Formula & Symmetry & System & Theory & Remark & Result \\
\hline
H2 I1 Na1 Se1 & #3 & - & ML-r²SCAN+rVV10 & - & electron effective mass 0.37 m_e \\
amorphous Mg41Al37Si22 oxide & - & - & ML-r2SCAN & a learned potential made the glass & formation energy per atom (ΔEf) -2.99 eV atom⁻¹ \\
Dy1 Ge2 Mn1 Rh1 & #119 & - & ML-r2SCAN & 4f levels left out & estimated energy band gap 0.00 eV \\
Cu1 Ge2 Sc7 & #139 & (103) face & ML-r2SCAN & - & work function Φ 3.26 eV \\
In1 Mg5 Sc4 & #12 & - & ML-r2SCAN & - & ΔHf -0.13 eV atom⁻¹ \\
monolayer MoSe2 on Ir(111) & - & - & ML-r²SCAN+rVV10 & - & unrelaxed work of adhesion 1.24 J/m2 \\
Cl8 Rb3 & #14 & (100) face & ML-r²SCAN+D4 & - & VBM depth below vacuum 6.51 eV \\
iron monosilicide (FeSi) & #12 & (31-1) face & ML-r2SCAN & - & work function Φ 4.64 eV \\